A fitted model's guesses for possibly hypothetical materials (not first-principles results)

- amorphous Al24.7Zn8.2P6.3O60.9: ML-r²SCAN+rVV10 (remark: a learned potential made the glass) mass per unit volume 3.37 g/cc